{"formula": "intermetallic Li2Cu", "sg": "P6/mmm, no. 191", "xc": "ML-r2SCAN meta-GGA", "elastic shear modulus [GPa]": 16}
{"formula": "O1 Rb2 Sr1 Te2", "sg": "P-1, no. 2", "xc": "ML-r2SCAN+rVV10", "elastic shear modulus [GPa]": 9}
{"formula": "Y6BiAs2P3", "sg": "C2/m", "xc": "ML-r2SCAN meta-GGA", "elastic shear modulus [GPa]": 54}
{"formula": "cadmium tin phosphide (CdSn2P2)", "sg": "I41/amd, no. 141", "xc": "ML-r2SCAN meta-GGA", "elastic shear modulus [GPa]": 24}
{"formula": "hafnium tantalum silicide (HfTa2Si6)", "sg": "C222, no. 21", "xc": "ML-r2SCAN meta-GGA", "elastic shear modulus [GPa]": 148}
{"formula": "Ge1 O7 V2", "sg": "P21/c, no. 14", "xc": "ML-r2SCAN+rVV10", "elastic shear modulus [GPa]": 37}
{"formula": "intermetallic CsPd2Bi2", "sg": "I4/mmm, no. 139", "xc": "ML-r2SCAN meta-GGA", "elastic shear modulus [GPa]": 11}
{"formula": "Au3 Pt1 Rb5 Si3", "sg": "Cmce, no. 64", "xc": "ML-r2SCAN+rVV10", "elastic shear modulus [GPa]": 11}